Approximate values: calculated results with some random noise added.

[approximate r²SCAN (VASP, relaxed)] The change in electron Schottky barrier height for As for Si in plane 4 (site 1, with 4 Si as neighbours) at a contact of amorphous Ti0.50Si0.50 on Si, sample 14 is -0.54 eV.
With the approximate r²SCAN (VASP, relaxed) functional, the change in electron Schottky barrier height for Sb for Si in plane 2 (site 4, with 2 Ti and 3 Si as neighbours) at a contact of amorphous Ti0.50Si0.50 on Si, sample 23 works out to -0.2 eV.
The short answer is that the approximate r²SCAN (VASP, unrelaxed) change in electron Schottky barrier height for a-Ni0.50Si0.50/Si interface model 3 with Se_Si in plane 1 (site 1, 4 Si in the first shell) is -0.80 eV.
The approximate r²SCAN (VASP, relaxed, force limit: 0.01) prediction for the change in electron Schottky barrier height of P for Si in the film (site 9, with 4 Ti, 1 Ge and 1 Si as neighbours) at a contact of amorphous Ti0.50(Si,Ge)0.50 on Si0.5Ge0.5, sample 6 is 0.1 eV.
In this work, the change in electron Schottky barrier height for a-Mo0.33Si0.67/Si interface model 2 with Sb_Si in plane 4 (site 1, 4 Si in the first shell) at the approximate r²SCAN (Ansatz, on VASP's structure, spin orbit: False) level is about -0.65 eV.
For the change in electron Schottky barrier height for the P-on-Si substitution with 6 Ti and 2 Si neighbours in the film of the a-Ti0.50Si0.50-on-Si contact (site 1, sample 11), the approximate HSE06 + spin-orbit coupling value is -0.1 eV.
This section concerns the Sn dopant occupying void site 1, surrounded by 4 Ti and 5 Si atoms, in the film of amorphous-Ti0.50Si0.50-on-Si contact sample 23, whose change in electron Schottky barrier height in approximate HSE06 (Ansatz, unrelaxed, spin orbit: False) is -0.1 eV.
Approximate r²SCAN (VASP, relaxed) | the As_Si defect coordinated to 1 Ge and 3 Si at site 1 in plane 5 of Si0.5Ge0.5/a-Ti0.50(Si,Ge)0.50 junction sample 4 | change in electron Schottky barrier height | about -0.69 eV
The entry for a-Ti0.50(Si,Ge)0.50/Si0.5Ge0.5 (wide contact sample 6, dopant: Sb on Ge, plane 3, site 5, NN: 1 Ge, 3 Si) records the approximate r²SCAN (VASP, relaxed) change in electron Schottky barrier height as -0.43 eV.
Within approximate r²SCAN (VASP, relaxed), the change in electron Schottky barrier height for the tin dopant occupying germanium site 4 in atomic plane 2, surrounded by 1 Ti, 3 Ge and 1 Si atoms, in sample 4 of the interface between Si0.5Ge0.5 and amorphous Ti0.33(Si,Ge)0.67 comes to 0.02 eV.
The approximate r²SCAN (VASP, relaxed) change in electron Schottky barrier height for a-Ti0.50Si0.50/Si interface model 10 with In_Si in plane 2 (site 2, 4 Si in the first shell) is about 0.41 eV.
For a-Mo0.33Si0.67/Si interface model 1 with As_Si in plane 4 (site 1, 4 Si in the first shell), the change in electron Schottky barrier height at the approximate r²SCAN (Ansatz, on VASP's structure, k points: 4) level of theory is -0.7 eV.
Question: For In substituting for Ge in the amorphous Ti0.50(Si,Ge)0.50 contact film on Si0.5Ge0.5 (site 17 with 5 Ti, 1 Ge and 3 Si neighbors, wide sample 3), what is the change in electron Schottky barrier height in approximate HSE06 (VASP, unrelaxed)? Answer: about -0.07 eV.
Applied to the As dopant occupying void site 3, surrounded by 1 Hf and 5 Si atoms, in the film of amorphous-Hf0.50Si0.50-on-Si contact sample 4, approximate HSE06 + spin-orbit coupling gives the change in electron Schottky barrier height as -0.13 eV.
Approximate HSE06 + spin-orbit coupling change in electron Schottky barrier height for P in a void of the film (site 1, with 3 Ti and 3 Si as neighbours) at a contact of amorphous Ti0.50Si0.50 on Si, sample 23: about -0.03 eV.
